Surrogate-model predictions

Task: estimate the ML-estimated r2SCAN+rVV10 result for Rh(001) on NiGe(011) (MnP structure) (remark: this method has passed no lab check, and failed one on pairs that react).
Answer: work of separation 3.7 J/m²

Task: estimate the ML-estimated r2SCAN+rVV10 result for CrB4 (100) (Pnnm) covered by Mo2C (010) (Pbcn).
Answer: work of separation 5.7 J/m²

Q: What does ML-estimated r2SCAN+rVV10 give for ZrO2 (001) (P42/nmc) covered by Ti2AlN (0001) (P63/mmc) (remark: this method failed a lab check: work of separation)?
A: The work of separation is 3.3 J/m².

Q: What does ML-estimated r2SCAN+rVV10 give for Pd (100) (Fm-3m) covered by CuAl (001) (C2/m)?
A: The work of separation is 5.2 J/m².

Q: What does ML-estimated r2SCAN+rVV10 give for NbIr (100) (P4/mmm) covered by Zr3AlN (001) (Cmcm)?
A: The work of separation is 4.7 J/m².

Q: What does ML-estimated r2SCAN+rVV10 give for a film of In (101) on KCl (001) (rock salt type) (remark: this method failed a lab check: a work of adhesion's change between two substrates)?
A: The work of separation is 0.2 J/m².

Q: What does ML-estimated r2SCAN+rVV10 give for Si3N4 (10-10) (P63/m) covered by YGe (001) (Cmcm) (remark: this method failed a lab check: work of separation)?
A: The work of separation is 2.3 J/m².

Task: estimate the ML-estimated r2SCAN+rVV10 result for Pm-3m PdCu3(110) on Fd-3m LaNi2(110).
Answer: work of separation 3.8 J/m²

Task: estimate the ML-estimated r2SCAN+rVV10 result for Tb (10-10) (P63/mmc) covered by VN (100) (Fm-3m).
Answer: work of separation 2.8 J/m²

Q: What does ML-estimated r2SCAN+rVV10 give for NaBr (110) (Fm-3m) covered by YSi2 (10-10) (P6/mmm) (remark: this method failed a lab check: work of separation)?
A: The work of separation is 0.4 J/m².

Task: estimate the ML-estimated r2SCAN+rVV10 result for Nb3Sn (111) (Pm-3n) covered by Dy (0001) (P63/mmc).
Answer: work of separation 3 J/m²

Task: estimate the ML-estimated r2SCAN+rVV10 result for Pnma PdGe(011) on I4/mmm Hf3Te2(001).
Answer: work of separation 0.6 J/m²